# Machine-learning estimates for real and hypothetical materials

Q: What does ML-r2SCAN with hybrid band edges give for a-Nd$_{0.7}$In$_{0.3}$O$_{1.09}$N$_{0.27}$/monolayer MoS$_{2}$ (remark: a learned potential made the glass; this method failed a lab check; 4f levels left out)?
A: The electron barrier height is 2.04 eV.

Task: estimate the ML-r2SCAN with hybrid band edges result for amorphous Sc2Hf2O7 on monolayer WS2 (remark: a learned potential made the glass; this method failed a lab check).
Answer: electron barrier height 2.14 eV

Task: estimate the ML-r2SCAN with hybrid band edges result for a-Hf$_{0.5}$Al$_{0.5}$O$_{1.5}$N$_{0.17}$/monolayer MoTe$_{2}$ (remark: a learned potential made the glass; this method failed a lab check).
Answer: electron barrier height 1.66 eV

Q: What does ML-r2SCAN with hybrid band edges give for a-Ti$_{0.6}$Be$_{0.4}$O$_{1.6}$/GaN (remark: a learned potential made the glass; this method failed a lab check)?
A: The electron barrier height is 0.82 eV.

Q: What does ML-r2SCAN with hybrid band edges give for amorphous ZrO2 on AlGaAs2 (remark: a learned potential made the glass; this method failed a lab check)?
A: The electron barrier height is 0.75 eV.

Q: What does ML-r2SCAN with hybrid band edges give for a-Ga$_{0.9}$Sc$_{0.1}$O$_{1.5}$/GaN (remark: a learned potential made the glass; this method failed a lab check)?
A: The electron barrier height is 0.52 eV.

Q: What does ML-r2SCAN with hybrid band edges give for a-Sm$_{0.9}$Zr$_{0.1}$O$_{1.55}$/4H-SiC (remark: a learned potential made the glass; this method failed a lab check; 4f levels left out)?
A: The electron barrier height is -0.24 eV.

Q: What does ML-r2SCAN with hybrid band edges give for a-Be$_{0.6}$N$_{0.4}$O$_{1.6}$/4H-SiC (remark: a learned potential made the glass; this method failed a lab check)?
A: The electron barrier height is 1.56 eV.

Task: estimate the ML-r2SCAN with hybrid band edges result for a-AlO$_{1.09}$N$_{0.27}$/InAs (remark: a learned potential made the glass; this method failed a lab check).
Answer: electron barrier height 3.22 eV

Q: What does ML-r2SCAN with hybrid band edges give for a-Ho$_{2}$Si$_{2}$O$_{7}$/InSb (remark: a learned potential made the glass; this method failed a lab check; 4f levels left out)?
A: The electron barrier height is 3.90 eV.

Q: What does ML-r2SCAN with hybrid band edges give for a-Tm$_{0.8}$Al$_{0.2}$O$_{1.5}$/4H-SiC (remark: a learned potential made the glass; this method failed a lab check; 4f levels left out)?
A: The electron barrier height is 0.34 eV.

Q: What does ML-r2SCAN with hybrid band edges give for amorphous Ti0.6Nb0.4O2.2 on InGaAs2 (remark: a learned potential made the glass; this method failed a lab check)?
A: The electron barrier height is 1.45 eV.

Task: estimate the ML-r2SCAN with hybrid band edges result for a-Mg$_{0.9}$Hf$_{0.1}$O$_{1.1}$/Si (remark: a learned potential made the glass; this method failed a lab check).
Answer: electron barrier height 1.41 eV

Task: estimate the ML-r2SCAN with hybrid band edges result for a-Ti$_{0.7}$Sn$_{0.3}$O$_{2}$/InP (remark: a learned potential made the glass; this method failed a lab check).
Answer: electron barrier height 1.17 eV

Task: estimate the ML-r2SCAN with hybrid band edges result for a-V$_{0.8}$Hf$_{0.2}$O$_{2.4}$/4H-SiC (remark: a learned potential made the glass; this method failed a lab check).
Answer: electron barrier height -0.09 eV

Q: What does ML-r2SCAN with hybrid band edges give for amorphous Hf0.8Lu0.2O1.9 on 4H-SiC (remark: a learned potential made the glass; this method failed a lab check)?
A: The electron barrier height is 0.78 eV.

Task: estimate the ML-r2SCAN with hybrid band edges result for a-Hf$_{0.6}$Ti$_{0.4}$O$_{2}$/InP (remark: a learned potential made the glass; this method failed a lab check).
Answer: electron barrier height 1.82 eV

Task: estimate the ML-r2SCAN with hybrid band edges result for a-La$_{0.9}$Zn$_{0.1}$O$_{1.45}$/Si (remark: a learned potential made the glass; this method failed a lab check).
Answer: electron barrier height 1.72 eV

Task: estimate the ML-r2SCAN with hybrid band edges result for a-Zr$_{0.8}$Ga$_{0.2}$O$_{1.9}$/Ge (remark: a learned potential made the glass; this method failed a lab check).
Answer: electron barrier height 2.12 eV

Q: What does ML-r2SCAN with hybrid band edges give for a-Hf$_{0.8}$In$_{0.2}$O$_{1.9}$/4H-SiC (remark: a learned potential made the glass; this method failed a lab check)?
A: The electron barrier height is -0.03 eV.

Task: estimate the ML-r2SCAN with hybrid band edges result for amorphous Si0.9Ho0.1O1.95 on 4H-SiC (remark: a learned potential made the glass; this method failed a lab check; 4f levels left out).
Answer: electron barrier height 2.66 eV

Task: estimate the ML-r2SCAN with hybrid band edges result for amorphous Sm2Ba2O5 on Ge (remark: a learned potential made the glass; this method failed a lab check; 4f levels left out).
Answer: electron barrier height 2.03 eV

Task: estimate the ML-r2SCAN with hybrid band edges result for a-Si$_{0.9}$Hf$_{0.1}$O$_{2}$/Ga$_{2}$AsSb (remark: a learned potential made the glass; this method failed a lab check).
Answer: electron barrier height 4.12 eV

Q: What does ML-r2SCAN with hybrid band edges give for a-B$_{0.6}$Sn$_{0.4}$O$_{1.7}$/GaN (remark: a learned potential made the glass; this method failed a lab check)?
A: The electron barrier height is 0.65 eV.

Task: estimate the ML-r2SCAN with hybrid band edges result for a-Sc$_{0.9}$Sr$_{0.1}$O$_{1.45}$/Si (remark: a learned potential made the glass; this method failed a lab check).
Answer: electron barrier height 1.63 eV

Q: What does ML-r2SCAN with hybrid band edges give for a-Nb$_{0.8}$Hf$_{0.2}$O$_{2.4}$/4H-SiC (remark: a learned potential made the glass; this method failed a lab check)?
A: The electron barrier height is -0.13 eV.

Q: What does ML-r2SCAN with hybrid band edges give for amorphous Lu0.8Si0.2O1.6 on monolayer MoS2 (remark: a learned potential made the glass; this method failed a lab check)?
A: The electron barrier height is 3.20 eV.

Q: What does ML-r2SCAN with hybrid band edges give for a-Hf$_{0.9}$Ti$_{0.1}$O$_{2}$/monolayer MoTe$_{2}$ (remark: a learned potential made the glass; this method failed a lab check)?
A: The electron barrier height is 1.37 eV.

Task: estimate the ML-r2SCAN with hybrid band edges result for a-Ca$_{2}$In$_{2}$O$_{5}$/4H-SiC (remark: a learned potential made the glass; this method failed a lab check).
Answer: electron barrier height -1.78 eV

Task: estimate the ML-r2SCAN with hybrid band edges result for a-Si$_{0.6}$Dy$_{0.4}$O$_{1.8}$/GaN (remark: a learned potential made the glass; this method failed a lab check; 4f levels left out).
Answer: electron barrier height 3.05 eV

Task: estimate the ML-r2SCAN with hybrid band edges result for amorphous B0.7Y0.3O1.3 on GaN (remark: a learned potential made the glass; this method failed a lab check).
Answer: electron barrier height 3.32 eV

Q: What does ML-r2SCAN with hybrid band edges give for a-Si$_{0.6}$Er$_{0.4}$O$_{1.8}$/Si$_{3}$Ge (remark: a learned potential made the glass; this method failed a lab check; 4f levels left out)?
A: The electron barrier height is 2.58 eV.